Calculated results with some random noise added

polar orthorhombic HfO2 (space group #29), complex of La at the Hf position and C at the O position
functional: approximate HSE06
charge-state transition level (−1/−2) under the CBM: 2.19 eV

monoclinic ZrO2 (space group #14), complex of Sc at the Zr position and Ca at the Zr position
functional: approximate HSE06
remark: the host may rearrange around Ca_Zr–Sc_Zr(0); the host may rearrange around Ca_Zr(0)
association energy (neutral pair from neutral constituents, positive if bound): 0.77 eV

beta-Ga2O3 (space group #12), complex of a Li interstitial defect and Zn at the Ga position
functional: approximate HSE06
charge-state transition level (+1/0) referenced to the VBM: 0.23 eV

diamond cubic Si (space group Fd-3m), Au on Si's site next to S on Si's site
functional: approximate HSE06
association energy (Au_Si⁻¹ + S_Si⁺¹ → (Au_Si–S_Si)⁰, positive if bound): 2.27 eV

ordered Hf0.5Zr0.5O2 (space group #7), complex of Si at the Hf position and C at the O position, compositionally ordered alloy
functional: approximate HSE06
association energy (C_O⁺¹ + Si_Hf⁰ → (C_O–Si_Hf)⁺¹, positive if bound): 2.19 eV

alpha-Al2O3, complex of N at the O position and Mg at the Al position
functional: approximate HSE06
association energy (Mg_Al⁻¹ + N_O⁺¹ → (Mg_Al–N_O)⁰, positive if bound): 0.33 eV

wurtzite GaN (space group P63mc), vacancy of Ga next to a vacancy of N
functional: approximate HSE06
remark: a lower state of v_Ga–v_N(+2) may be missing
association energy (V_Ga⁺¹ + V_N⁺¹ → (V_Ga–V_N)⁺², positive if bound): 2.32 eV

AlN, complex of O at the N position and Ge at the Al position
functional: approximate HSE06
association energy (neutral pair from neutral constituents, positive if bound): 3.33 eV